Estimates from a network trained on simulations for materials that may not exist (not first-principles results):

We ran ML-HSE06+SOC on the Al0.4375In0.5625As/Ga0.3125In0.6875As heterojunction (substrate: Hg0.1875Mg0.8125Se(110)) (remark: this method failed a lab check) and found that its valence band lineup (In0.5625Al0.4375As measured from In0.6875Ga0.3125As) is -0.23 eV.